Estimates for ideal, clean interfaces

- hexagonal Mg(10-10) grown on orthorhombic Si₂N₂O(110): surrogate r²SCAN+rVV10 (remark: this method failed a lab check: work of separation) ideal work of separation 1.9 J/m²
- R-3m Bi3Se4(0001) on Cmcm TaB(001): surrogate r²SCAN+rVV10 ideal work of separation 2.2 J/m²
- Fm-3m Ir(110) on I4/mcm TlInSe2(100): surrogate r²SCAN+rVV10 (remark: this method failed a lab check: work of separation) ideal work of separation 1.8 J/m²
- tetragonal Ta₅Si₃(110) grown on rhombohedral ZnPtF₆(01-12): surrogate r²SCAN+rVV10 (remark: this method failed a lab check: work of separation) ideal work of separation 3.9 J/m²
- ReO3-type ScF₃(110) grown on orthorhombic AlInN₂(100) [wurtzite (11-20)]: surrogate r²SCAN+rVV10 ideal work of separation 1.9 J/m²
- cubic TiN(100) grown on cubic HoTl(110): surrogate r²SCAN+rVV10 ideal work of separation 1.6 J/m²
- cubic CsPbCl₃(100) grown on cubic RuS₂(100): surrogate r²SCAN+rVV10 ideal work of separation 0.6 J/m²
- hexagonal BeO(0001)B grown on cubic CdTe(111)B: surrogate r²SCAN+rVV10 ideal work of separation 0.6 J/m²